Estimated by a model fitted to DFT

Q: What does estimated r2SCAN+rVV10 give for I4/mcm Mo5Si3(110) on Pm-3m Ti3InN(110)?
A: The work of separation is 4.11 J/m².

Task: estimate the estimated r2SCAN+rVV10 result for Pm-3m YAg(111) on I4/mmm WSi2(110).
Answer: work of separation 2.62 J/m²

Task: estimate the estimated r2SCAN+rVV10 result for In(101) on an O-terminated PtCoO2(0001) substrate (remark: this method has passed no lab check, and failed one on pairs that react).
Answer: work of separation 2.79 J/m²

Task: estimate the estimated r2SCAN+rVV10 result for I4/mcm Nb5Ge3(110) on I4/mcm Mo5Ge3(110).
Answer: work of separation 4.69 J/m²

Q: What does estimated r2SCAN+rVV10 give for the cubic NbN(100)/Nb3Al2C(100) interface?
A: The work of separation is 3.54 J/m².

Q: What does estimated r2SCAN+rVV10 give for Co(0001) on SiO2(100) (rutile structure) (remark: this method failed a lab check: a work of adhesion's change between two substrates)?
A: The work of separation is 0.64 J/m².

Q: What does estimated r2SCAN+rVV10 give for the Fe2B(001)/CaCd2P2(0001) interface (remark: this method failed a lab check: work of separation)?
A: The work of separation is 1.91 J/m².

Q: What does estimated r2SCAN+rVV10 give for Fm-3m Ir(100) on Cmcm FeAl6(001)?
A: The work of separation is 6.09 J/m².

Q: What does estimated r2SCAN+rVV10 give for Pm-3m Ti3AlC(100) on R3m InSe(0001) (remark: this method failed a lab check: work of separation)?
A: The work of separation is 1.67 J/m².

Task: estimate the estimated r2SCAN+rVV10 result for the Cr3C2(100)/Co2FeSi(100) interface.
Answer: work of separation 5.16 J/m²

Q: What does estimated r2SCAN+rVV10 give for Pm-3m ErMg(100) on P63/mmc Tc(10-10)?
A: The work of separation is 3.43 J/m².

Q: What does estimated r2SCAN+rVV10 give for the SrZn2As2(10-11)/LaOCl(001) interface?
A: The work of separation is 0.4 J/m².

Q: What does estimated r2SCAN+rVV10 give for the GeSe(100)/trigonal Pr2O3(0001) interface?
A: The work of separation is 0.55 J/m².

Q: What does estimated r2SCAN+rVV10 give for the InN(0001)B/CaSO4(100) interface?
A: The work of separation is 0.88 J/m².

Task: estimate the estimated r2SCAN+rVV10 result for the In(110)/Rb2S3(010) interface (remark: this method failed a lab check: work of separation).
Answer: work of separation 0.45 J/m²

Q: What does estimated r2SCAN+rVV10 give for the Bi(0001)/SrPd5(0001) interface?
A: The work of separation is 2.25 J/m².